ML estimates for real and hypothetical materials.

We ran ML-r2SCAN on a-Si0.56Ge0.37Sr0.07O1.24N0.46 (remark: a learned potential made the glass) and found that its static dielectric constant is 6.88.

When orthorhombic CaHg2O2 in Cmc2_1, no. 36 is calculated with ML-r2SCAN, the electronic permittivity by r2SCAN is 6.02.

We ran ML-r2SCAN, without spin-orbit coupling, over all directions on tetragonal K2BeGeS4 in I-42m, no. 121 and found that its mean electron mass is 0.60 electron masses.

When orthorhombic Ra2Na5Sn3P5O23 in Pna2_1, no. 33 is calculated with ML-r2SCAN, the hole mass is 17.2 m_e.

When I-42d AgAlS2(101) on Cmcm TaB(111), fit 2 is calculated with ML-r2SCAN+rVV10 (remark: this method failed a lab check), the work of separation is 1.96 J/m².

When the (001) surface of C2H3CuN4S in P21/c is calculated with ML-r2SCAN+rVV10, the surface energy is 0.29 J/m².

When tetragonal K2CaF4 in I4/mmm, no. 139 is calculated with ML-HSE06, the electronic permittivity is 1.88.

We ran ML-DD-RSH-CAM on Li on Sn's site in Ag2CdSnS4 in Pc (remark: further charges may be stable) and found that its transition level above valence band (0/-1) is 0.97 eV.

We ran ML-r2SCAN+rVV10 with HSE06 band edges on a TaN(10-10) [P-62m]/cubic AlSb(110) stack, fit 2 (remark: this method failed a lab check) and found that its electron barrier is 0.98 eV.

When trigonal La2O3 in P-3m1, no. 164 is calculated with ML-r2SCAN (remark: without LO-TO splitting), the top optical phonon is 437 cm⁻¹.

We ran ML-r2SCAN+U on triclinic Cs3Mo2O8 in P1, no. 1 and found that its bulk modulus is 20.5 GPa.

When orthorhombic MgLaCuTe2S in Cmcm, no. 63 is calculated with ML-r2SCAN+rVV10, the hole mass is 0.67 m_e.

When amorphous Fe36Co45B17C2 is calculated with ML-r2SCAN (remark: a learned potential made the glass), the density is 7.92 g/cm³.

We ran ML-r2SCAN on orthorhombic Y2S3 in Fddd, no. 70 and found that its mean lattice thermal conductivity with one isotope of each element at 300 K by the Boltzmann equation in r2SCAN is 4.6 W/(m K).

We ran ML-HSE06 on triclinic Sb10H12Cl10S8(001) surface in P-1, no. 2 (from the bulk band edges) and found that its ionization potential is 6.65 eV.

When Ba3Sr(C2O4)4 in P1 is calculated with ML-r2SCAN, the bulk modulus is 41.5 GPa.